Estimated by a model fitted to DFT

formula & method & remark & work of separation [J/m²] \\
\hline
R-3 Mo3Te4(10-11) on Pbcn Mo2C(010) & estimated r²SCAN+rVV10 & - & 2.28 \\
Sn(100) on Ta3N5(110) (pseudobrookite structure) & estimated r²SCAN+rVV10 & this method failed its lab check & 0.91 \\
F-43m BeTe(110) on Pnma NdScO3(100) & estimated r²SCAN+rVV10 & - & 1.69 \\
GdScO3(001) (Pnma) with a RuSi(110) (P2_13) overlayer & estimated r²SCAN+rVV10 & - & 1.97 \\
I4/mmm NbPd3(112) on P63/mmc Tb(10-10) & estimated r²SCAN+rVV10 & - & 3.37 \\
RhTe(10-10) (P6_3/mmc) with a Pd3Sn(111) (Pm-3m) overlayer & estimated r²SCAN+rVV10 & - & 1.41 \\
ZrTe(10-10) (P-6m2) with a TaNi3(010) (Pmmn) overlayer & estimated r²SCAN+rVV10 & - & 2.16 \\
I-4 Ni3P(110) on Fm-3m SrCl2(110) & estimated r²SCAN+rVV10 & this method failed a lab check: work of separation & 0.55 \\
R32 Ni3Se2(10-11) on R-3 Ba2BiSbO6(01-12) & estimated r²SCAN+rVV10 & this method failed a lab check: work of separation & 0.76 \\
ZrSe3(001) (P2_1/m) with a ZnTe(110) (F-43m) overlayer & estimated r²SCAN+rVV10 & - & 0.2 \\
HoTl(110) (Pm-3m) with a Mo2B(101) (I4/mcm) overlayer & estimated r²SCAN+rVV10 & - & 3.33 \\
Bi2Te2S(0001) (R-3m) with a Sb2Te2Se(0001) (R-3m) overlayer & estimated r²SCAN+rVV10 & - & 0.32 \\
CuZn(110) on top of diamond-structured C(111) & estimated r²SCAN+rVV10 & this method failed its lab check & 1.35 \\
Co2Si(100) (Pnma) with a LaPd3(110) (Pm-3m) overlayer & estimated r²SCAN+rVV10 & - & 3.64 \\
YSi(001) (Cmcm) with an YRh2(100) (Fd-3m) overlayer & estimated r²SCAN+rVV10 & - & 2.96 \\
PtF4(010) (Fdd2) with a MoO2(100) (P4_2/mnm) overlayer & estimated r²SCAN+rVV10 & this method failed a lab check: work of separation & 0.78 \\
Ni3S2(10-11) (R32) with a Na(100) (Im-3m) overlayer & estimated r²SCAN+rVV10 & - & 1.23 \\
ThCl4(001) (I4_1/amd) with a LaGa2(10-12) (P6/mmm) overlayer & estimated r²SCAN+rVV10 & this method failed a lab check: work of separation & 0.99 \\
SrP(10-10) (P-62m) with a PtTe(0001) (R-3m) overlayer & estimated r²SCAN+rVV10 & this method failed a lab check: work of separation & 0.93 \\
Co(0001) on top of V-terminated VB2(0001) & estimated r²SCAN+rVV10 & this method has passed no lab check, and failed one on pairs that react & 5.35 \\
TiTe2(0001) (P-3m1) with a CoAl(110) (Pm-3m) overlayer & estimated r²SCAN+rVV10 & - & 1.11 \\
K(110) on top of TaSi2(10−11) & estimated r²SCAN+rVV10 & this method has passed no lab check, and failed one on pairs that react & 1.02 \\
Li2CeP2(0001) (P-3m1) with a Ti5Te4(100) (I4/m) overlayer & estimated r²SCAN+rVV10 & this method failed a lab check: work of separation & 0.27 \\
Nb5B6(010) (Cmmm) with a CuAu(001) (P4/mmm) overlayer & estimated r²SCAN+rVV10 & - & 4.21 \\